Formula; Space group; Theory; Electron effective mass [m_e]
Na3Tl3CaBr8; R-3m; ML-r2SCAN+rVV10; 0.57